Surrogate-model predictions

wurtzite GaN [P63mc], interstitial Cr next to interstitial H by ML-DFT-HSE06 => E_bind (> 0 is attractive) for Crᵢ•• + Hᵢ• → (Crᵢ–Hᵢ)••• -0.5 eV
monoclinic hafnium oxide, nearest-neighbor P_O–Zr_Hf pair by ML-estimated DFT-HSE06 (remark: shallow levels aren't counted) => (5+/3+) charge transition level above the VBM 1.91 eV
diamond-cubic germanium, nearest-neighbor P_Ge–Cuᵢ pair by ML-predicted DFT-HSE06 => E_bind (> 0 is attractive) for P_Ge• + Cuᵢ• + 2 e⁻ → (P_Ge–Cuᵢ)× 0.12 eV
rutile germanium dioxide, nearest-neighbor P_Ge–Ti_Ge pair by ML-predicted DFT-HSE06 => E_bind (> 0 is attractive) for P_Ge′ + Ti_Ge× → (P_Ge–Ti_Ge)′ 0.38 eV
cubic Y2O3 [Ia-3], Lu on Y's site next to interstitial K by ML-predicted DFT-HSE06 => E_bind (> 0 is attractive) for Lu_Y• + Kᵢ• → (Lu_Y–Kᵢ)•• -0.02 eV
diamond cubic silicon [Fd3̄m, no. 227], nearest-neighbor Hᵢ–Siᵢ pair by ML-estimated DFT-HSE06 => E_bind (> 0 is attractive) for Hᵢ• + Siᵢ× → (Hᵢ–Siᵢ)• 2.53 eV
zinc-blende gallium arsenide, defect pair of a nickel interstitial and a vanadium interstitial by ML-predicted DFT-HSE06 => E_bind (> 0 is attractive) for Niᵢ× + vanadiumᵢ•• → (Niᵢ–vanadiumᵢ)•• 0.22 eV
rutile SnO2 [P42/mnm], Si on Sn's site next to interstitial H by ML-predicted DFT-HSE06 => E_bind (> 0 is attractive) for neutral pair from neutral constituents 0.49 eV
monoclinic ZrO2 [P21/c], Sr on Zr's site next to Ta on Zr's site by ML-predicted DFT-HSE06 => E_bind (> 0 is attractive) for Sr_Zr′′ + Ta_Zr• → (Sr_Zr–Ta_Zr)′ 0.51 eV
2H-tungsten disulfide [P6₃/mmc, no. 194], nearest-neighbor Si_W–V_S pair by ML-DFT-HSE06 (remark: shallow levels aren't counted) => (−/2−) charge transition level below the CBM 0.64 eV
B4 zinc oxide, nearest-neighbor Mg_Zn–Fᵢ pair by ML-estimated DFT-HSE06 (remark: shallow levels aren't counted) => (0/−) charge transition level below the CBM 1.92 eV
4H-silicon carbide [P6₃mc, no. 186], nearest-neighbor Mg_C–Naᵢ pair by ML-DFT-HSE06 => E_bind (> 0 is attractive) for Mg_C•• + Naᵢ• → (Mg_C–Naᵢ)••• -0.2 eV
HfZrO₄ (HZO) [Pc, no. 7], nearest-neighbor Ga_Hf–Hᵢ pair, modeled as an ordered alloy by estimated DFT-HSE06 (remark: shallow levels aren't counted) => (+/0) charge transition level above the VBM 0.55 eV
cubic calcium fluoride, nearest-neighbor S_F–V_F pair by estimated DFT-HSE06 (remark: shallow levels aren't counted) => (5+/4+) charge transition level above the VBM 0.4 eV
beta-silicon nitride, nearest-neighbor Fe_Si–Sc_Si pair by surrogate DFT-HSE06 => E_bind (> 0 is attractive) for p-type limit, EF = Ev 0.63 eV
rock-salt tantalum carbide [Fm3̄m, no. 225], vacancy-mediated arsenic diffusion on the tantalum sublattice by ML-predicted DFT-r2SCAN => migration barrier 4.41 eV
alpha-quartz silica, nearest-neighbor Ge_Si–Nᵢ pair by estimated DFT-HSE06 (remark: shallow levels aren't counted) => (0/−) charge transition level above the VBM 3.74 eV
wurtzite beryllium oxide [P6₃mc, no. 186], molybdenum interstitial migration, charge state +2 by ML-DFT-r2SCAN => migration barrier 2.01 eV
garnet YAG [Ia3̄d, no. 230], antimony interstitial migration, charge state +3 by ML-DFT-HSE06 => migration barrier 1.37 eV
corundum alumina [R3̄c, no. 167], antimony interstitial migration, charge state +3 by estimated DFT-HSE06 => migration barrier 3.15 eV
cubic diamond (carbon), defect pair of sulfur on a lattice site and a vanadium interstitial by ML-DFT-HSE06 (remark: shallow levels aren't counted) => (3+/2+) charge transition level above the VBM 0.62 eV
zinc-blende indium phosphide [F4̄3m, no. 216], oxygen interstitial migration, charge state -2 by surrogate DFT-r2SCAN => migration barrier 1.92 eV
3C-gallium phosphide, nearest-neighbor Cl_P–Oᵢ pair by ML-predicted DFT-HSE06 (remark: shallow levels aren't counted) => (2+/+) charge transition level above the VBM 1.37 eV
Si2N2O [Cmc21], Ga on Si's site next to interstitial Cu by ML-estimated DFT-HSE06 => E_bind (> 0 is attractive) for Ga_Si′ + Cuᵢ• → (Ga_Si–Cuᵢ)× 1.14 eV